Properties predicted by machine learning for known or invented materials

With ML-r²SCAN, quasi-harmonic to first order, we obtain for Ta4Al2CuO10 (Pnnm, No. 58) an average linear CTE at room temperature (r2SCAN) of 4.3 10⁻⁶/K.